Neural-network predictions for known or invented materials (not calculations):

We ran ML-r2SCAN on Rh₃Al₇ (P3̄1c, trigonal) and found that its bulk resistivity at room temperature is 24 uOhm cm.
When GaCuPd (Cmcm) is calculated with ML-r2SCAN, the bulk resistivity at room temperature is 10 uOhm cm.
We ran ML-r2SCAN on Ra₄Cu₆Bi₃Sb₄ (I4̄3d, cubic) and found that its bulk resistivity at room temperature is 80 uOhm cm.
When NbCu6Ag (Cmc21) is calculated with ML-PBEsol + spin-orbit coupling, the bulk resistivity at room temperature is 27 uOhm cm.
We ran ML-r2SCAN on SrCa₇Cu₄Ir₄ (Amm2, orthorhombic) and found that its bulk resistivity at room temperature is 29 uOhm cm.
We ran ML-r2SCAN on Pd₂Pt₂In (I4̄2m, tetragonal) and found that its bulk resistivity at room temperature is 11 uOhm cm.
When Co₃Cu (Pm3̄m, cubic) is calculated with ML-r2SCAN, the bulk resistivity at room temperature is 3.9 uOhm cm.
When TiNiRhPd (Pmmm) is calculated with ML-r2SCAN, the bulk resistivity at room temperature is 14 uOhm cm.
When La₂Y₂Ni₇Ge₆ (C2/m, monoclinic) is calculated with ML-r2SCAN, the bulk resistivity at room temperature is 60 uOhm cm.
When CaY₂Ir₉ (R3̄m, rhombohedral) is calculated with ML-r2SCAN, the bulk resistivity at room temperature is 117 uOhm cm.
When Ti₂W₇Fe (P4/mmm, tetragonal) is calculated with ML-r2SCAN, the bulk resistivity at room temperature is 15 uOhm cm.
When MnCoGe (Pnma, orthorhombic) is calculated with ML-PBEsol, the bulk resistivity at room temperature is 37 uOhm cm.
We ran ML-PBEsol on Ni₂MnS₃ (P2₁/c, monoclinic) and found that its bulk resistivity at room temperature is 82 uOhm cm.
We ran ML-r2SCAN on La₅O₂N (C2/c, monoclinic) and found that its bulk resistivity at room temperature is 154 uOhm cm.
We ran ML-r2SCAN on Li₄MgSi (P3̄m1, trigonal) and found that its bulk resistivity at room temperature is 20 uOhm cm.
When Ta₃RuSe₃S (Cmcm, orthorhombic) is calculated with ML-PBEsol + spin-orbit coupling, the bulk resistivity at room temperature is 124 uOhm cm.
We ran ML-r2SCAN on Zr₁₂PAu₃C₄ (Pm3̄m, cubic) and found that its bulk resistivity at room temperature is 82 uOhm cm.
We ran ML-PBEsol + spin-orbit coupling on Bi₂YTe₄ (R3̄m, rhombohedral) and found that its bulk resistivity at room temperature is 142 uOhm cm.
We ran ML-PBEsol on Y₂MgGa₃ (P4₁, tetragonal) and found that its bulk resistivity at room temperature is 50 uOhm cm.
We ran ML-PBEsol + spin-orbit coupling on Zr₄Ir₇Sb₆ (Im3̄m, cubic) and found that its bulk resistivity at room temperature is 136 uOhm cm.
We ran ML-PBEsol on Y₁₄Zr₇Al₈GePd₂ (Amm2, orthorhombic) and found that its bulk resistivity at room temperature is 214 uOhm cm.
When Rb₂KAg₉Mn₆ (Cmmm, orthorhombic) is calculated with ML-r2SCAN, the bulk resistivity at room temperature is 43 uOhm cm.
We ran ML-PBEsol on Y₃InN₂ (P6₃/mmc, hexagonal) and found that its bulk resistivity at room temperature is 30 uOhm cm.
We ran ML-r2SCAN on Y2SiH (Cmcm) and found that its bulk resistivity at room temperature is 60 uOhm cm.